{"formula": "Y2MnRaO5", "sg": "#14", "xc": "ML-r²SCAN", "shear modulus G [GPa]": 58}